According to ML-r2SCAN, SrZnAl3 (space group Cmcm) has a C_abs/V of a small sphere in water (400–700 nm) of 11 μm²/μm³.

According to ML-r2SCAN+rVV10 shifted to the HSE06 gap, C6H8Sc2O11S2 (space group P-1) has a predicted absorption onset relative to the band gap of 0.05 eV.

According to ML-r2SCAN, Ca5La (space group P4/mmm) has a C_abs/V of a small sphere in water (400–700 nm) of 59 μm²/μm³.

At the ML-r2SCAN level, Pr2MgPd2 (space group P4/mbm) shows a calculated density of 7.1 g/cm3.

According to ML-r2SCAN, ScFe4Si2B3 (space group Pmma) has a spin polarisation of the current of 14 %.

At the ML-r2SCAN level, BaSeTeO5F2 (space group P2_1/c) shows an elastic stiffness constant C12 of 23 GPa.

At the ML-r2SCAN level, Sc3HfPt4 (space group R-3m) shows an interband contribution to ε2 at 0.75 eV of 25.

According to ML-r2SCAN and r2SCAN+rVV10, silver gallium telluride (AgGaTe2) (space group Pna2_1) has a birefringence δ of 0.03.

According to ML-r2SCAN, ZnPtB4 (space group I4/mmm) has a shear-wave speed cs of 3.4 km s⁻¹.

According to ML-r2SCAN, Ti2Ni2Cu2ScAl (space group P-4m2) has a visible light transmittance of a 10 nm film of 32 %.

At the ML-r2SCAN+rVV10 level, Ba2InPbGe (space group C2) shows a CIELAB lightness L* of 74.

At the ML-r2SCAN+U level, PbNi6Mn2Te3O18 (space group P6_3/m) shows a largest local moment of 4 μB.

According to ML-r2SCAN+U shifted to the HSE06 gap, Co3PdSbO7 (space group I4mm) has a long-wavelength refractive index of 2.3.

According to ML-r2SCAN, CoZn2 (space group P4/mmm) has a Q_LSP (−ε′/ε″) at 633 nm of 0.2.

According to ML-r2SCAN+rVV10 and r2SCAN, Be2SeS (space group P3m1) has a ⟨ħω_LO⟩ of 76 meV.

At the ML-r2SCAN shifted to the HSE06 gap level, Ba3Sr2Te3Se14 (space group P2) shows a threshold energy for direct absorption of 10 per micrometer of 1.7 eV.

At the ML-r2SCAN+rVV10 level, SnGe8Bi3Te16 (space group I4/m) shows an interband contribution to ε2 at 1.25 eV of 32.

At the ML-r2SCAN+rVV10 level, a film of BiFeO3 (11-20) on ZnTe (100) shows a smallest cross-interface atomic separation of 1.9 angstrom.

At the ML-r2SCAN level, LiCa2Mn9Ge5 (space group C2/m) shows a N(EF) of 0.44 per eV per atom.

According to ML-r2SCAN+rVV10 shifted to the HSE06 gap, Fr2Ag6TeSeS2 (space group I-4) has a predicted absorption onset relative to the band gap of 0.10 eV.

According to ML-r2SCAN, Zn2GePt3S7 (space group Pccn) has a TD of 273 K.

At the ML-r2SCAN+rVV10 level, RbSr7Ho14ErTe30 (space group P21/c) shows a vibrational free energy at 298 K of -65 meV atom⁻¹.

According to ML-r2SCAN + spin-orbit coupling, SbNbO4 (space group Pba2) has a conduction-electron spin splitting of 34 meV.

According to ML-r2SCAN+rVV10 shifted to the HSE06 gap, BaAuScSe3 (space group Cmcm) has a threshold energy for direct absorption of 1 per micrometer of 1.9 eV.

At the ML-r2SCAN+U shifted to the HSE06 gap level, NiVO4 (space group Pc) shows an Abbe value of 7.

At the ML-r2SCAN level, NdB2O4I (space group P4/mmm) shows a polaronic binding energy of a conduction electron of 193 meV.

According to ML-r2SCAN, Ga5Ge2Bi (space group R-3m) has an interband contribution to ε2 at 1.25 eV of 53.

According to ML-r2SCAN, ErHf2Fe6PSe10 (space group C2/m) has a shear-wave speed cs of 2.1 km s⁻¹.

According to ML-r2SCAN+rVV10 shifted to the HSE06 gap, Y2Bi4Se9 (space group Cmcm) has a predicted absorption onset relative to the band gap of 0.35 eV.

At the ML-PBEsol level, TaIr3Al6Si2 (space group P4/nmm) shows a largest local moment of 0.22 μB.

According to ML-r2SCAN+U, the (31-1) surface of Rb2Ti6O13 (space group C2/m) has a predicted energy gap at the surface of 3.1 eV.

At the ML-r2SCAN level, Ba2Pt2Ga (space group Fdd2) shows an interband contribution to ε2 at 1.5 eV of 21.